Surrogate-model predictions for real and hypothetical materials.

When Er2UPt9 (P4/mmm) is calculated with ML-DFT (r2SCAN), the 400–700 nm absorption cross section per volume of a sphere in water in the small-particle limit is 8.2 μm²/μm³.

We ran ML-DFT (r2SCAN) on Sn5Al6Yb3 (Immm, #71) and found that its 400–700 nm absorption cross section per volume of a sphere in water in the small-particle limit is 10 μm²/μm³.

We ran ML-DFT (r2SCAN) on ScZr3Pd2 (Pnma) and found that its 400–700 nm absorption cross section per volume of a sphere in water in the small-particle limit is 16 μm²/μm³.

When Y15Cu6Si3Ni9Sb2 (C2/m, #12) is calculated with ML-DFT (r2SCAN), the 400–700 nm absorption cross section per volume of a sphere in water in the small-particle limit is 19 μm²/μm³.

We ran ML-DFT (r2SCAN) on WPd3 (Pmmn) and found that its 400–700 nm absorption cross section per volume of a sphere in water in the small-particle limit is 7.3 μm²/μm³.

We ran ML-DFT (r2SCAN) on Rh2Y2Li (P4/mbm, #127) and found that its 400–700 nm absorption cross section per volume of a sphere in water in the small-particle limit is 15 μm²/μm³.

When CuBe7Al (I41md) is calculated with ML-DFT (r2SCAN), the 400–700 nm absorption cross section per volume of a sphere in water in the small-particle limit is 13 μm²/μm³.

We ran ML-DFT (r2SCAN) on Hf6RhSb2 (P-62m) and found that its 400–700 nm absorption cross section per volume of a sphere in water in the small-particle limit is 14 μm²/μm³.

When Nb6B2Mg3 (I4/mmm, #139) is calculated with ML-DFT (r2SCAN), the 400–700 nm absorption cross section per volume of a sphere in water in the small-particle limit is 13 μm²/μm³.

We ran ML-DFT (r2SCAN) on Au8Ni3CuBa8 (P3m1, #156) and found that its 400–700 nm absorption cross section per volume of a sphere in water in the small-particle limit is 27 μm²/μm³.

When PdTi2Sb6 (P-31m, #162) is calculated with ML-DFT (r2SCAN), the 400–700 nm absorption cross section per volume of a sphere in water in the small-particle limit is 10 μm²/μm³.

We ran ML-DFT (r2SCAN) on Ni5Pd2Rh (I4/mmm, #139) and found that its 400–700 nm absorption cross section per volume of a sphere in water in the small-particle limit is 13 μm²/μm³.

We ran ML-DFT (r2SCAN) on Hf5ZrAl2Si2Ir2 (P21/m) and found that its 400–700 nm absorption cross section per volume of a sphere in water in the small-particle limit is 13 μm²/μm³.

We ran ML-DFT (r2SCAN) on Hg4Pd13La6 (Im-3m, #229) and found that its 400–700 nm absorption cross section per volume of a sphere in water in the small-particle limit is 17 μm²/μm³.

When Ga2Ti3 (Immm, #71) is calculated with ML-DFT (r2SCAN), the 400–700 nm absorption cross section per volume of a sphere in water in the small-particle limit is 14 μm²/μm³.

When Bi2Pt9Ca (P4/mmm, #123) is calculated with ML-DFT (r2SCAN), the 400–700 nm absorption cross section per volume of a sphere in water in the small-particle limit is 9 μm²/μm³.